Machine-learning estimates for materials that may not exist (not calculations):

compound  space group  functional  result
Li₂MgSiO₄  Pmn2₁  ML-r2SCAN meta-GGA  conduction-band Fröhlich electron–phonon coupling constant 1.87
Sc₂MgHfO  P4/mmm  ML-r2SCAN meta-GGA  universal anisotropy 0.197
Zr₈Co₃Au  C222  ML-r2SCAN meta-GGA  magnon energy bandwidth 190 meV
LaPd3In2  P-3m1  ML-r2SCAN meta-GGA  density of states at the Fermi level 0.479 per eV per atom
OTe2  Pa-3  ML-r2SCAN meta-GGA  density of states at the Fermi level 0.202 per eV per atom
Ge₂W₄S₃O₉  C222  ML-r2SCAN+SOC  VB spin splitting 5.50 meV
RbFeZnH6  P63mc  ML-r2SCAN shifted to the HSE06 gap  ordinary refractive index at 589 nm 1.90
La₄Cu₁₆NiPd₇  P3m1  ML-r2SCAN meta-GGA  spin polarization ratio at the Fermi level 1 %
Ca₅Fe₃O₁₃  P6₃/m  ML-r2SCAN meta-GGA  equivalent Debye temperature for the first phonon frequency moment 655 K
BaPt2Sb2  C2/m  ML-r2SCAN meta-GGA  imaginary part of the interband dielectric function at 1 eV 21.9
Bi₃Ga₅O₁₂  Ia3̄d  ML-r2SCAN meta-GGA  h⁺ polaron binding energy 219 meV
Li2HfSi2O7  P-1  ML-r2SCAN meta-GGA  vibrational free energy F_vib at T = 1000 K -154 meV/atom